At the ML-HSE06 + SOC level, the SiGe (18.75% Ge)/InAlP (50% In) interface (substrate: Si$_{0.25}$Ge$_{0.75}$(001)) (remark: this method failed a lab check) shows an E$_v$(first layer) - E$_v$(second layer) of 0.6 eV. At the ML-HSE06 + SOC level, the InAlAs (31.25% In)/In$_{0.875}$Al$_{0.125}$As$_{0.1875}$P$_{0.8125}$ interface (substrate: InP(001)) (remark: this method failed a lab check) shows an E$_v$(first layer) - E$_v$(second layer) of 0.1 eV. At the ML-HSE06 + SOC level, the SiSn (9.375% Sn)/AlGaAs (31.25% Al) interface (substrate: GaAs(001)) (remark: this method failed a lab check) shows an E$_v$(first layer) - E$_v$(second layer) of 0.2 eV. According to ML-HSE06 + SOC, the InP/Al$_{0.25}$Ga$_{0.75}$As$_{0.1875}$P$_{0.5625}$Sb$_{0.25}$ interface (substrate: InP(001)) (remark: this method failed a lab check) has an E$_v$(first layer) - E$_v$(second layer) of -0.6 eV. At the ML-HSE06 + SOC level, the InAs$_{0.1875}$P$_{0.75}$Sb$_{0.0625}$/AlAsP (31.25% P) interface (substrate: Ge(001)) (remark: this method failed a lab check) shows an E$_v$(first layer) - E$_v$(second layer) of 0.7 eV. According to ML-HSE06 + SOC, GaAs0.6875P0.3125/Si0.09375Ge0.90625 on GaAs(001) (remark: this method failed a lab check) has an E$_v$(first layer) - E$_v$(second layer) of -0.6 eV. At the ML-HSE06 + SOC level, Ge/Si0.0625Ge0.90625Sn0.03125 on Si0.5Ge0.5(110) (remark: this method failed a lab check) shows an E$_v$(first layer) - E$_v$(second layer) of 0.0 eV. According to ML-HSE06 + SOC, In0.1875Al0.75Ga0.0625As/In0.5625Al0.0625Ga0.375P on GaP(110) (remark: this method failed a lab check) has an E$_v$(first layer) - E$_v$(second layer) of 0.2 eV. According to ML-HSE06 + SOC, the In$_{0.0625}$Al$_{0.9375}$As$_{0.4375}$P$_{0.5625}$/ZnS interface (substrate: GaAs(001)) (remark: this method failed a lab check) has an E$_v$(first layer) - E$_v$(second layer) of 0.7 eV. At the ML-HSE06 + SOC level, Al0.375Ga0.625As0.8125P0.1875/Zn0.0625Cd0.3125Mg0.625Se on InP(110) (remark: this method failed a lab check) shows an E$_v$(first layer) - E$_v$(second layer) of 1.3 eV. According to ML-HSE06 + SOC, the SiGe (84.375% Ge)/Ge interface (substrate: GaAs(110)) (remark: this method failed a lab check) has an E$_v$(first layer) - E$_v$(second layer) of -0.1 eV. At the ML-HSE06 + SOC level, the GaAsSb (31.25% Sb)/InGaP (62.5% In) interface (substrate: GaAs(001)) (remark: this method failed a lab check) shows an E$_v$(first layer) - E$_v$(second layer) of 0.9 eV. At the ML-HSE06 + SOC level, GaSb/InAs0.375P0.625 on InP(001) (remark: this method failed a lab check) shows an E$_v$(first layer) - E$_v$(second layer) of 1.0 eV. According to ML-HSE06 + SOC, the ZnCdSe (43.75% Zn)/Zn$_{0.5}$Mg$_{0.5}$Se$_{0.5}$Te$_{0.5}$ interface (substrate: Zn$_{0.25}$Cd$_{0.75}$Se(001)) (remark: this method failed a lab check) has an E$_v$(first layer) - E$_v$(second layer) of -0.2 eV. According to ML-HSE06 + SOC, Al0.625Ga0.375As0.25Sb0.75/In0.75Ga0.25P on In0.4375Ga0.5625As(001) (remark: this method failed a lab check) has an E$_v$(first layer) - E$_v$(second layer) of 0.9 eV. At the ML-HSE06 + SOC level, Zn0.6875Cd0.3125Se/Zn0.5625Cd0.4375Se0.75Te0.25 on InP(001) (remark: this method failed a lab check) shows an E$_v$(first layer) - E$_v$(second layer) of -0.3 eV. At the ML-HSE06 + SOC level, the AlPSb (12.5% Sb)/Al$_{0.8125}$Ga$_{0.1875}$As$_{0.25}$P$_{0.75}$ interface (substrate: InP(001)) (remark: this method failed a lab check) shows an E$_v$(first layer) - E$_v$(second layer) of 0.1 eV. At the ML-HSE06 + SOC level, the InGaAs (62.5% In)/In$_{0.4375}$Al$_{0.5625}$As$_{0.875}$P$_{0.125}$ interface (substrate: InP(001)) (remark: this method failed a lab check) shows an E$_v$(first layer) - E$_v$(second layer) of 0.3 eV. According to ML-HSE06 + SOC, the In$_{0.3125}$Al$_{0.4375}$Ga$_{0.25}$N/ZnO interface (substrate: ZnO(0001)) (remark: this method failed a lab check) has an E$_v$(first layer) - E$_v$(second layer) of 0.0 eV. At the ML-HSE06 + SOC level, the InGaAs (50% In)/SiGe (37.5% Ge) interface (substrate: Ge(110)) (remark: this method failed a lab check) shows an E$_v$(first layer) - E$_v$(second layer) of 0.1 eV. According to ML-HSE06 + SOC, the SiGe (75% Ge)/SiGe (84.375% Ge) interface (substrate: Si$_{0.5}$Ge$_{0.5}$(001)) (remark: this method failed a lab check) has an E$_v$(first layer) - E$_v$(second layer) of -0.1 eV. At the ML-HSE06 + SOC level, the Si/SiGe (21.875% Ge) interface (substrate: Si$_{0.5}$Ge$_{0.5}$(001)) (remark: this method failed a lab check) shows an E$_v$(first layer) - E$_v$(second layer) of -0.1 eV. According to ML-HSE06 + SOC, the Ge/In$_{0.3125}$Ga$_{0.6875}$As$_{0.625}$P$_{0.375}$ interface (substrate: Si(001)) (remark: this method failed a lab check) has an E$_v$(first layer) - E$_v$(second layer) of 0.7 eV. At the ML-HSE06 + SOC level, the GaAs/SiGe (59.375% Ge) interface (substrate: Ge(001)) (remark: this method failed a lab check) shows an E$_v$(first layer) - E$_v$(second layer) of -0.3 eV.